Surrogate-model predictions

ML-predicted HSE06 predicts that the complex formed by substitutional Ga on the Si site and substitutional vanadium on the Si site in 4H-carborundum has a binding energy (positive means attraction) for Fermi energy at the conduction band edge of -0.48 eV.